Calculated results with some random noise added

monoclinic HfO2, Sr_Hf-Sr_Hf pair; approximate HSE06 (remark: the host may rearrange around Sr_Hf–Sr_Hf(-2); the host may rearrange around Sr_Hf(0)); binding energy for Sr_Hf(-2) + Sr_Hf(0) → Sr_Hf–Sr_Hf(-2): 0.95 eV
monoclinic ZrO2, one N atom in place of a host O atom and one Ge atom in place of a host Zr atom side by side; approximate HSE06; binding energy (positive if they attract) (Ge_Zr(0) + N_O(+1) → Ge_Zr–N_O(+1)): 1.27 eV
alpha-Al2O3 (space group R-3c), C_O-Zr_Al complex; approximate HSE06; association energy for C_O(0) + Zr_Al(+1) → C_O–Zr_Al(+1): 0.33 eV
α-GaN, nearest-neighbour configuration of substitutional C on the N site and the N vacancy; approximate HSE06; complex binding energy with E_F at mid-gap: 0.49 eV
quartz (SiO2) (space group P3221), nearest-neighbour configuration of the B_Si substitutional defect and B occupying one Si site; approximate HSE06; binding energy (attraction positive) for B_Si(-1) + B_Si(-1) → B_Si–B_Si(-2): -1.22 eV
HfZrO4 (space group Pc), nearest-neighbor pair of strontium on the hafnium site and fluorine replacing an oxygen atom, an ordered alloy; approximate HSE06; pair binding energy at total charge -3: 0.72 eV